Neural-network predictions for materials that may not exist (not calculations)

We ran ML-r²SCAN on La3AsO7 [Cmcm] and found that its electronic polarisability is 19.4 Å³ per formula unit. We ran ML-HSE on K3AlS3 [P2_1/c] and found that its electronic polarisability is 18.9 Å³ per formula unit. We ran ML-HSE on Ba3MgPu2O9 [P6_3/mmc] and found that its electronic polarisability is 28.1 Å³ per formula unit. We ran ML-r²SCAN on MgGeN2 [Pnma] and found that its electronic polarisability is 6.17 Å³ per formula unit. When MgCd2Te3 [Cc] is calculated with ML-HSE, the electronic polarisability is 31.4 Å³ per formula unit. When Ba3TiVO7 [P-1] is calculated with ML-r²SCAN+U and PBEsol+U, the electronic polarisability is 25.6 Å³ per formula unit. When ScVO3 [R-3] is calculated with ML-HSE, the electronic polarisability is 7.4 Å³ per formula unit. We ran ML-HSE on BaPdCoF6 [P-31c] and found that its electronic polarisability is 11.7 Å³ per formula unit. When MgAl2As2O7 [R32] is calculated with ML-r²SCAN, the electronic polarisability is 15.9 Å³ per formula unit. When Mg2O7 [C2/c] is calculated with ML-r²SCAN+U and HSE06, the electronic polarisability is 9.4 Å³ per formula unit. We ran ML-r²SCAN+U and HSE06 on Si2VO6 [C2/c] and found that its electronic polarisability is 11.2 Å³ per formula unit. We ran ML-r²SCAN and r²SCAN+rVV10 on Sb4H6ClLiN2 [Pca2_1] and found that its electronic polarisability is 28.8 Å³ per formula unit.